Machine-learning estimates, not calculations

Within ML-HSE06, an O_i interstitial beside substitutional Re on the In sublattice in InGaZnO4 (space group P2/m) (an ordered alloy) is found to have a binding energy (positive if they attract) (Re_In(+2) + O_i(0) → Re_In–O_i(+2)) of 1.06 eV.
Within ML-HSE06, Na on Al's site next to interstitial Cu in α-Al2O3 is found to have a binding energy for all-neutral constituents of 9.99 eV.
Within surrogate HSE06, the 1NN complex of Si at a site normally held by Zn with a single Be atom replacing Zn in cubic ZnSe is found to have a charge-conserving binding energy for Be_Zn(0) + Si_Zn(0) → Be_Zn–Si_Zn(0) of 0.21 eV.
Within ML-estimated HSE06, the nearest-neighbour pair of a single Mg atom replacing Si and the Na_i defect in α-quartz SiO2 (space group P3221) is found to have a E_B (neutral) of 6.93 eV.
The Fe_Ti-Ti_i complex in tetragonal SrTiO3 was studied in ML-estimated HSE06, where its binding energy of the pair in charge state +4 equals 0.51 eV.
The Al_Zn-C_Zn pair in zinc-blende ZnS was studied in ML-estimated HSE06, where its binding energy for Al_Zn(+1) + C_Zn(-2) → Al_Zn–C_Zn(-1) equals 1.1 eV.
Within ML-HSE06, a complex of a germanium atom occupying an aluminum site and tin on the aluminum site in wurtzite AlN is found to have a binding energy (positive if they attract) (Ge_Al(-1) + Sn_Al(-1) → Ge_Al–Sn_Al(-2)) of 0.37 eV.
The nearest-neighbour pair of the Sn_B substitutional defect and the Lu-on-B substitution in bulk hexagonal BN was studied in ML-HSE06, where its binding energy associated with Lu_B(0) + Sn_B(+1) → Lu_B–Sn_B(+1) equals 0.39 eV.
Within surrogate HSE06, iron on the gallium site next to interstitial potassium in β-Ga2O3 is found to have a defect-pair binding energy for Fe_Ga(-1) + K_i(+1) → Fe_Ga–K_i(0) of 0.7 eV.
Substitutional magnesium on the indium sublattice next to rhenium at an indium site in c-In2O3 was studied in surrogate HSE06, where its binding energy with pair and constituents neutral equals 2.39 eV.
The Sb_Ga-Sc_Ga pair in zinc-blende GaP (space group F-43m) was studied in ML-estimated HSE06, where its binding energy for all-neutral constituents equals 0.14 eV.
Within estimated HSE06, a complex of interstitial Co and B on the Zn sublattice at nearest-neighbour separation in wurtzite ZnO (space group P63mc) is found to have a complex binding energy with E_F at the valence band's top of -0.44 eV.
The Fe_i-Ni_i pair in diamond cubic Si was studied in surrogate HSE06, where its binding energy (positive if they attract) (Fe_i(0) + Ni_i(0) → Fe_i–Ni_i(0)) equals 0.18 eV.
Within estimated HSE06, a B atom occupying a Hf site paired with a Na_Hf substitution in polar orthorhombic HfO2 is found to have an association energy for B_Hf(0) + Na_Hf(-1) → B_Hf–Na_Hf(-1) of 1.58 eV.
Within ML-HSE06, an empty Te lattice site with substitutional Ge on the Cd site as its nearest neighbour in zinc-blende CdTe is found to have a binding energy (positive if they attract) (Ge_Cd(0) + v_Te(+2) → Ge_Cd–v_Te(+2)) of 0.59 eV.
The Ga_Ca-Si_F complex in fluorite CaF2 was studied in surrogate HSE06, where its defect-pair binding energy for Ga_Ca(+1) + Si_F(-2) → Ga_Ca–Si_F(-1) equals 3.53 eV.